Estimates for ideal, clean interfaces

crystal & functional & remark & work of separation W$_{sep}$ [J m⁻²] \\
\hline
iron rhodium (100) (Pm$\bar{3}$m) deposited on Zr$_{3}$Te(110) (I$\bar{4}$) & ML-predicted r2SCAN+rVV10 & - & 4.1 \\
protactinium(110) (I4/mmm) deposited on tantalum(100) (Im$\bar{3}$m) & ML-predicted r2SCAN+rVV10 & - & 4 \\
Co(0001) on B-ended MoB2(0001) (rhombohedral MoB2 structure) & ML-predicted r2SCAN+rVV10 & this method has passed no lab check, and failed one on pairs that react & 4.6 \\
molybdenum phosphide (10$\bar{1}$1) (P$\bar{6}$m2) deposited on holmium(10$\bar{1}$1) (P6$_{3}$/mmc) & ML-predicted r2SCAN+rVV10 & - & 3.5 \\
hafnium diboride (10$\bar{1}$1) (P6/mmm) deposited on thorium diselenide (100) (Pnma) & ML-predicted r2SCAN+rVV10 & this method failed a lab check: work of separation & 1.1 \\
Pnma NiSi(001) on Im-3m Li(111) & ML-predicted r2SCAN+rVV10 & - & 2.5 \\
molybdenum monocarbide (10$\bar{1}$1) (P$\bar{6}$m2) deposited on Gd$_{2}$BiO$_{2}$(001) (I4/mmm) & ML-predicted r2SCAN+rVV10 & - & 3 \\
Fd-3m Lu2Ti2O7(100) on Pnna GeAsSe(001) & ML-predicted r2SCAN+rVV10 & - & 0.3 \\
Fd-3m ZrMo2(111) on P-62m Pd2Si(0001) & ML-predicted r2SCAN+rVV10 & - & 4.1 \\
holmium monosulfide (100) (Fm$\bar{3}$m) deposited on Ru$_{2}$Si(001) (Pnma) & ML-predicted r2SCAN+rVV10 & - & 2.4 \\
Im-3m Ta(100) on 4H SiC(11-20) & ML-predicted r2SCAN+rVV10 & this method failed a lab check: work of separation & 3.7 \\
ScAuSn(100) (F$\bar{4}$3m) deposited on boron phosphide (100) (F$\bar{4}$3m) & ML-predicted r2SCAN+rVV10 & - & 2.1 \\
lead zirconate (001) (Pbam) deposited on cadmium tin arsenide (100) (I$\bar{4}$2d) & ML-predicted r2SCAN+rVV10 & - & 0.5 \\
NiAl(110) on Pd2Si(11−21) (Fe2P structure) & ML-predicted r2SCAN+rVV10 & this method has passed no lab check, and failed one on pairs that react & 3.1 \\
molybdenum(110) coating on tungsten disilicide (110) (molybdenum disilicide type) & ML-predicted r2SCAN+rVV10 & this method has passed no lab check, and failed one on pairs that react & 4.9 \\
strontium(111) coating on palladium silicide (11$\bar{2}$1) (Fe2P type) & ML-predicted r2SCAN+rVV10 & this method has passed no lab check, and failed one on pairs that react & 2.1 \\